Neural-network predictions for possibly hypothetical materials

- As2Te2S [No. 14], S on the As site (S_As): ML-HSE (remark: further charges may be stable) acceptor ionization energy (0/-) 0.73 eV
- RuGe [No. 198], In atom occupying a Ge lattice site (In_Ge): ML-r²SCAN with HSE06 band edges (remark: further charges may be stable) acceptor ionization energy (0/-) 0.00 eV
- Zn15SnS16 [No. 217], B atom occupying a Sn lattice site (B_Sn): ML-r²SCAN+rVV10 with HSE06 band edges (remark: further charges may be stable) acceptor ionization energy (0/-) 1.13 eV
- In3GaTe6 [No. 36], Ga on the Te site (Ga_Te): ML-DD-RSH-CAM (remark: further charges may be stable) acceptor ionization energy (0/-) 0.98 eV
- Na3AsSe4 [No. 31], As on the Se site (As_Se): ML-r²SCAN+rVV10 with HSE06 band edges (remark: further charges may be stable) acceptor ionization energy (0/-) 1.37 eV
- Cu3WN4 [Pmn21], W on Cu's site: ML-r²SCAN with HSE06 band edges (remark: further charges may be stable) acceptor ionization energy (0/-) 1.45 eV
- Cu2CdSiTe2S2 [No. 42], N atom occupying a Te lattice site (N_Te): ML-DD-RSH-CAM (remark: further charges may be stable) acceptor ionization energy (0/-) 0.15 eV
- ZnAs2 [No. 92], interstitial H atom (H_i): ML-r²SCAN with HSE06 band edges (remark: further charges may be stable) acceptor ionization energy (0/-) 1.08 eV